ML-r²SCAN gives YPt₃ on top of AlGaSb₂ (110) an energy per unit interface area of -0.09 J m⁻². ML-r²SCAN predicts that LiTl₂CrF₆ (space group R3̄m, #166) has a low-frequency dielectric constant of 18.9. ML-r²SCAN gives Li₂ZnSnS₄ (space group C2, #5) a bulk modulus of 39.6 GPa. ML-HSE06 + SOC predicts that Al0.4375Ga0.5625As0.75P0.25/AlAs0.6875P0.3125 on GaP(001) (remark: this method failed a lab check) has a conduction band discontinuity ΔEc (positive if higher in AlAs₀.₆₈₇₅P₀.₃₁₂₅) of -0.32 eV. ML-DD-RSH-CAM predicts that interstitial Cd in CaCd₂S₃ (space group P3̄m1, #164) (remark: further charges may be stable) has a transition level ε(0/+) measured from the VBM of 2.63 eV. ML-r²SCAN gives Rb7Zn3GaH14 (space group Cm) a hole mass of 4.5 mₑ. ML-r²SCAN with HSE06's shift predicts that melt-quenched amorphous Ge₁₂Si₃Te₄₄S₄₁ (remark: a learned potential made the glass; this method failed a lab check) has an estimated Tauc bandgap Eg of 0.86 eV. ML-r²SCAN+rVV10 with HSE06 band edges gives F on Se's site in BiCu2SbSe4 (space group Pmn21) (remark: further charges may be stable) a transition level ε(-/0) measured from the VBM of 0.82 eV.